{"compound": "Sr2GeTe2Se2", "space_group": "P21/m", "system": "Te vacancy, in the growth that favours it most", "method": "ML-r2SCAN+rVV10 with HSE06 band edges", "remark": "further charges may be stable", "formation energy with Fermi level in mid gap [eV]": 1.0}
{"compound": "largely disordered Ti₃Tl on an a-ZrO₂ substrate", "method": "ML-r2SCAN", "remark": "a learned potential made the glass", "unrelaxed work of separation [J/m²]": 3.7}
{"compound": "amorphous Si53W41La6 oxynitride with 83% N", "method": "ML-r2SCAN+rVV10", "remark": "a learned potential made the glass", "formation energy [eV/atom]": -1.2}
{"compound": "ScAl3 on ZnSe(001)", "method": "ML-r2SCAN", "interface energy [J/m²]": 0.0}
{"compound": "Ge₀.₁₈₇₅Si₀.₈₁₂₅/Ge₀.₀₃₁₂₅Si₀.₉₆₈₇₅ heterostructure, (001) orientation, at the in-plane lattice constant of Si", "method": "ML-HSE06 + SOC", "remark": "this method failed a lab check", "electron barrier from the first layer into the second [eV]": -0.1}
{"compound": "Ba₈CdCr₈O₄₈Sr₇Ta₈", "space_group": "P1̄, no. 2", "method": "ML-r2SCAN+rVV10", "shear modulus [GPa]": 111}
{"compound": "LiCl(001) (rock salt type) covered by Ni(111)", "method": "ML-r2SCAN+rVV10", "remark": "this method failed a lab check", "work of separation [J/m²]": 0.5}
{"compound": "Al₂SiTe", "space_group": "I4̄2d, no. 122", "system": "T = 300 K", "method": "ML-r2SCAN+rVV10", "isotopically pure lattice thermal conductivity [W/(m K)]": 17}